Estimates, from a fitted model

Columns: ML-estimated band gap E_g [eV]; ML-estimated bulk modulus [gigapascals]; ML-estimated shear modulus [GPa]
cubic In0.98Ga0.02As [F-43m, No. 216] = 0.43, 59, 29
Gd1 O3 Rh1 = 1.74, 191, 79
K3Ge1.97Si0.03Cl7 [P21/c] = 3.81, 13.7, 7.3
BN0.99O0.01 = 6.14, 332, 350
Al1 Cl3 H6 Sn2 Te1 = 3.03, 11.1, 5.9
Ag3 Br4 S1 Tb1 = 2.20, 33.6, 10
Br1 Se1 V1 = 1.29, 24.7, 16
Cd1 Te9 = 0.61, 26.3, 14
YTe0.04Se0.96F = 2.79, 67, 34
hexagonal Mo0.97Pd0.03S2 [P6_3/mmc, No. 194] = 1.78, 54, 39
Cr0.99Fe0.01VO4 = 2.59, 84, 61
monoclinic Mo1 O6 Sn3 [C2/c, No. 15] = 2.32, 29.5, 18
NaZn2GaO4 = 3.63, 102, 37
KIn0.3Al0.7S2 = 3.60, 25.6, 12
Eu0.75Ca0.25CO3 = 2.85, 77, 36
Ba2BiSe5Sm = 1.58, 43.7, 23
Cr1 Dy1 Nb1 S6 Tl1 = 0.87, 56, 30
Na0.2K0.8BF4 = 10.95, 17.8, 9
Bi3 Eu3 O33 S2 Te6 = 2.96, 73, 38
Rb1.54Cu1.17Ti6.83O16 = 2.24, 126, 53
C0.92N0.08 = 2.10, 116, 100
RbPS3 = 2.88, 12.2, 6.5
Cu1 Ge2 Se6 Ti1 = 0.93, 36.2, 18
K0.03Cs0.97NbSe2O7 = 4.07, 28.4, 21
AgCs2NbTe4 = 1.44, 13.7, 6.3
Ta(BrSb)2 = 0.83, 30.1, 16
Ge2 In1 Li1 S6 = 3.03, 32.1, 17
Bi2 O9 Sb2 Sr1 = 3.30, 99, 55
Na2ReH9 [P-62m] = 5.42, 21.5, 13
BaMg0.01AgSb = 0.75, 43.0, 29
Ca0.01Sr1.99NiWO6 = 3.18, 153, 68
Mo0.62W0.38Te2 = 0.45, 35.6, 24